Rough figures, taken from calculations and perturbed at random

ZnS, diffusing Hf interstitials in the +4 charge state, zinc-blende; approximate r2SCAN (remark: In r2SCAN a form with the displaced host atom further from the guest, or the host further rearranged, lies up to 0.3 eV below the lowest compact form); migration enthalpy (in all three dimensions) 0.96 eV
hexagonal GaN, Be_Ga substitutional defect paired with P substituting for N at nearest-neighbour distance; approximate HSE06 (remark: Be_Ga–P_N(+5) can rearrange into a lower defect; Be_Ga–P_N(+5) has rearranged away from the named sites; Be_Ga–P_N(+5) may not be converged; Be_Ga–P_N can rearrange into a lower defect); fixed-charge binding energy for Be_Ga(0) + P_N(+1) + 4 h⁺ → Be_Ga–P_N(+5) 3.21 eV
HfO2 in Pca21, substitutional Ta on the Hf sublattice beside N replacing an O atom; approximate HSE06; binding energy (positive if they attract) (N_O(-1) + Ta_Hf(0) → N_O–Ta_Hf(-1)) 0.04 eV
A-type La2O3, La monovacancy adjacent to Ge at a site normally held by La; approximate HSE06 (remark: some electrons of Ge_La–v_La(-6) may be the host's own; Ge_La–v_La(-6) may not be converged; Ge_La–v_La can rearrange into a lower defect; the host may rearrange around Ge_La–v_La(-6)); complex binding energy for total charge -6 -0.73 eV
alpha-quartz SiO2, nearest-neighbour configuration of P at a site normally held by Si and the C-on-O substitution; approximate HSE06; +1/0 charge-state transition energy above the VBM 3.26 eV
β-Ga2O3, nearest-neighbour pair of the Zn-on-Ga substitution and N substituting for O; approximate HSE06; 0/-1 level relative to the VBM 2.69 eV
4H-SiC, interstitial N; approximate HSE06 (remark: N_i can rearrange into a lower defect); transition level above valence band (+2/+1) 0.49 eV
crystalline InGaZnO4, with Ga and Zn ordered in rows, F on O's site next to interstitial H; approximate HSE06; Fermi-level-dependent binding energy at the conduction band's bottom -0.35 eV